Estimates, from a fitted model

The accepted ML-estimated band gap energy of Ca₀.₇₅Cd₀.₂₅F₂ is 8.18 eV.

This thesis concerns H₅C₆Se₀.₂K₀.₈Br, which has an ML-estimated band gap energy of 1.9 electron volts.